The following values are all machine-learning estimates of the named functional's results, rather than calculations or measurements. Some random noise has been added.

For the Ag (001)-on-rutile-structured MgF$_{2}$ (110) interface carrying boron at 4.0 atoms per nm² (remark: this method failed a lab check: a work of adhesion's change between two substrates), ML-predicted r2SCAN+rVV10 gives the work of separation after relaxation as about 0.34 J m-2.
When an O-on-P substitution next to an Au interstitial defect in zinc blende gallium monophosphide (F-43m) is treated with ML-predicted HSE06, the complex binding energy (neutral defects, positive = bound) is 2.0 eV.
Evaluating the relaxed separation energy per unit area for an overlayer of Ru (0001) on fluorite-structured CdF$_{2}$ (111) with fluorine at a coverage of 1/2 ML at the buried interface (remark: not checked against measurements) with ML-predicted r2SCAN gives about 1.0 J m-2.
The relaxed work of separation (impurity left on the energetically preferred surface) that ML-predicted r2SCAN assigns to an overlayer of RuAl (110) on WC-terminated ζ-Fe2N-structured W$_{2}$C (110) with an amount of carbon equivalent to 2/3 ML at the buried interface (remark: not checked against measurements) is about 2.8 J m-2.
In the case of substitutional tin on the Si site at the interface that SiGe (100) forms with a-Ti$_{0.6}$Zn$_{0.4}$O$_{1.6}$ (remark: an idealized interface; a learned potential made the glass), the solute segregation energy (energy with the dopant at its preferred interface site less that with it in the semiconductor) from ML-predicted r2SCAN is about 0.04 eV.
ML-predicted r2SCAN interfacial dopant segregation energy for the Cu_i defect at the a-Dy$_{0.6}$Hf$_{0.4}$O$_{1.7}$/SiGe$_{3}$ (001) interface (remark: an idealized interface; a learned potential made the glass): about -1.1 eV.
Density functional theory with ML-predicted r2SCAN puts the bulk-to-interface transfer energy (dopant energy at the best interface site minus that in the semiconductor) for one palladium atom in an interstitial position located at the SiGe (110)/Zr$_{5}$Ge$_{3}$ boundary (remark: an idealized interface) at about -1.7 eV.
If ML-predicted HSE06 is used for an Au–Fe defect pair (Au_i–Fe_i) in alpha-quartz silicon(IV) oxide, the resulting association energy (neutral pair from neutral constituents, positive if bound) is about 2.6 eV.
Estimated impurity-modified work of separation for a layer of Al (111) on a substrate of rutile-structured SnO$_{2}$ (110) with manganese at 7.0 atoms per nm² sandwiched between them (remark: this method failed a lab check: a work of adhesion's change between two substrates) (ML-predicted r2SCAN+rVV10): 2.1 J m-2.
The relaxed separation work (lower of the values for leaving the impurity on the film or on the substrate) that ML-predicted r2SCAN+rVV10 assigns to Rh (001) on bixbyite-structured Sc$_{2}$O$_{3}$ (110) with 7.3e14 atoms/cm² of titanium trapped beneath the film (remark: this method failed a lab check: a work of adhesion's change between two substrates) is 2.8 J m-2.
